At the ML-r²SCAN with HSE06's shift level, amorphous 69Nb2O5-31Ta2O5 (mol%) (remark: a learned potential made the glass; this method failed a lab check) shows a predicted Tauc gap of 4.2 eV. At the ML-r²SCAN+rVV10 level, a TaC(100) contact to monolayer SnO shows a unrelaxed work of separation of 0.7 J/m². According to ML-r²SCAN, crystalline MoAlC2 on amorphous ZrO2 (remark: a learned potential made the glass; this method failed a lab check) has an effective work function of 3.8 eV. At the ML-r²SCAN+U, with HSE06's ε∞ level, TiCoO3 [R3c] shows a static dielectric constant of 25.